Machine-learning estimates, not calculations

Within ML-estimated r2SCAN+rVV10, Pm-3m TiIr3(111) on F-43m GaN(111)A (remark: this method failed a lab check: work of separation) is found to have a work of separation of 4.24 J m⁻².
Within ML-estimated r2SCAN+rVV10, Fd-3m LiGa(111) on I4/mmm NbGa3(112) is found to have a work of separation of 1.48 J m⁻².